1. AgAlTe2 (101) covered by Nb2Se (100): ML-r2SCAN+rVV10 with HSE06 band edges (remark: this method failed a lab check) Schottky barrier to the conduction band 1.03 eV
2. LiYSeS [R3m], (01-18) surface: ML-r²SCAN E_surf 0.50 J m⁻²
3. Ru3Nb–SiO2 interface: ML-r²SCAN (remark: a learned potential made the glass) unrelaxed work of adhesion 1.20 J m⁻²
4. Lu6WO12 [R-3, no. 148], hydrogen in an interstitial position: ML-HSE06 (remark: further charges may be stable) (0/1+) CTL above the VBM 3.37 eV